Surrogate-model predictions

Within ML-r2SCAN+rVV10, hexagonal NbN(10-12) on top of cubic Li(111) is found to have a work of separation of 2.77 J/m².
Within ML-r2SCAN+rVV10, Fm-3m NdS(100) on Pm-3m RbCaF3(100) (remark: this method failed a lab check: work of separation) is found to have a work of separation of 0.69 J/m².
Within ML-r2SCAN+rVV10, Fm-3m Pb(111) on P63/mmc K3Bi(0001) (remark: this method failed a lab check: work of separation) is found to have a work of separation of 0.55 J/m².
Pnma La2TiO5(001) on R-3m NaInSe2(01-12) was studied in ML-r2SCAN+rVV10, where its work of separation equals 0.63 J/m².
Pm-3m ThTe(110) on Pnma BaCO3(001) was studied in ML-r2SCAN+rVV10 (remark: this method failed a lab check: work of separation), where its work of separation equals 0.91 J/m².
P63/mmc Ti2AlC(0001) on P4/nmm PaAs2(001) was studied in ML-r2SCAN+rVV10, where its work of separation equals 3.11 J/m².
Within ML-r2SCAN+rVV10, cubic Ir₂P(111) on top of triclinic Bi₄O₇(100) (remark: this method failed a lab check: work of separation) is found to have a work of separation of 1.62 J/m².
Within ML-r2SCAN+rVV10, cubic Li(100) on top of orthorhombic Pd₃B(110) is found to have a work of separation of 2.69 J/m².
cubic PbSe(111) on top of hexagonal ZnS(0001)B was studied in ML-r2SCAN+rVV10, where its work of separation equals 0.34 J/m².
rhombohedral Mo₃Te₄(10-11) on top of HfO₂(100) (Pca2₁) was studied in ML-r2SCAN+rVV10 (remark: this method failed a lab check: work of separation), where its work of separation equals 0.72 J/m².
tetragonal Ca₄Bi₂O(001) on top of monoclinic HgCdO₂(100) was studied in ML-r2SCAN+rVV10, where its work of separation equals 1.15 J/m².
cubic Au(110) on top of tetragonal Y₂BiO₂(101) was studied in ML-r2SCAN+rVV10, where its work of separation equals 1.42 J/m².